These calculated values have been blurred a little, so none is exact

Q: What does approximate HSE06 give for the Hf vacancy next to the V_O defect in polar orthorhombic HfO2 (remark: the host may rearrange around v_Hf–v_O(0))?
A: The transition level above valence band (0/-2) is 1.38 eV.

Q: What does approximate HSE06 give for Cl on O's site next to Zr on Al's site in α-Al2O3 (space group R-3c) (remark: Cl_O–Zr_Al(-1) has rearranged away from the named sites; the host may rearrange around Cl_O–Zr_Al(-1); Cl_O–Zr_Al(-2) has rearranged away from the named sites; the host may rearrange around Cl_O–Zr_Al(-2))?
A: The -1/-2 charge-state transition energy above the VBM is 7.8 eV.